ML estimates for real and hypothetical materials:

Q: What does ML-r2SCAN with HSE06 band edges give for a Si_Sc center in cubic Sc4C3 (space group I-43d, No. 220) (in the growth environment that most promotes this defect) (remark: further charges may be stable)?
A: The formation energy (EF = Eg/2) is 1.6 eV.

Task: estimate the ML-r2SCAN+rVV10 with HSE06 band edges result for a Te_Zn center in monoclinic Mg2ZnTe3 (space group Cc, No. 9) (in the growth environment that most promotes this defect) (remark: further charges may be stable).
Answer: formation energy (EF = Eg/2) 1.8 eV

Task: estimate the ML-r2SCAN+rVV10 with HSE06 band edges result for Mg on Sm's site in CsSmSiS4 (space group P212121) (in the growth that favours it most) (remark: further charges may be stable).
Answer: formation energy (EF = Eg/2) 0.4 eV

Task: estimate the ML model of the study of a defect (r2SCAN+rVV10, against HSE06's band edges) result for interstitial H in InNSe3 (space group P-31m) (remark: further charges may be stable).
Answer: defect formation energy for a midgap Fermi level, minimized over the allowed atomic chemical potentials 0.8 eV

Q: What does ML-r2SCAN with HSE06 band edges give for a Br_Se center in monoclinic Ba2B4Se13 (space group P2_1/c, No. 14) (in the growth environment that most promotes this defect) (remark: further charges may be stable)?
A: The formation energy (EF = Eg/2) is 1.2 eV.

Q: What does ML-r2SCAN with HSE06 band edges give for an As_Te center in monoclinic Ge(TeO3)2 (space group P2_1/c, No. 14) (in the growth environment that most promotes this defect) (remark: further charges may be stable)?
A: The formation energy (EF = Eg/2) is 1.0 eV.

Task: estimate the ML-r2SCAN with HSE06 band edges result for a Pr_Ba center in cubic barium magnesium tungstate (Ba2MgWO6) (space group Fm-3m, No. 225) (in the growth environment that most promotes this defect) (remark: further charges may be stable).
Answer: formation energy (EF = Eg/2) -1.1 eV

Task: estimate the ML-r2SCAN+rVV10 with HSE06 band edges result for a N_As center in tetragonal MgCdSn2As4 (space group I-4, No. 82) (in the growth environment that most promotes this defect) (remark: further charges may be stable).
Answer: formation energy (EF = Eg/2) 2.2 eV

Q: What does an ML model of the study of a defect (r2SCAN, against HSE06's band edges, with one trapped carrier's self-interaction removed) give for a F_O center in triclinic Hf7ZrO16 (space group P-1, No. 2) (remark: further charges may be stable)?
A: The defect formation energy for a midgap Fermi level, minimized over the allowed atomic chemical potentials is -1.4 eV.

Task: estimate the ML-r2SCAN with HSE06 band edges result for a Zn_Ca center in orthorhombic Ca2HfO4 (space group Pbam, No. 55) (in the growth environment that most promotes this defect) (remark: further charges may be stable).
Answer: formation energy (EF = Eg/2) 1.0 eV

Task: estimate the ML-r2SCAN+rVV10 with HSE06 band edges result for a Va_Y center in triclinic Rb4Y3LuTe6Se2 (space group P-1, No. 2) (in the growth environment that most promotes this defect) (remark: further charges may be stable).
Answer: formation energy (EF = Eg/2) 1.6 eV

Q: What does ML-r2SCAN with HSE06 band edges give for a H_Zn center in monoclinic zinc bisulfate (Zn(HSO4)2) (space group P2_1/c, No. 14) (in the growth environment that most promotes this defect) (remark: further charges may be stable)?
A: The formation energy (EF = Eg/2) is 0.3 eV.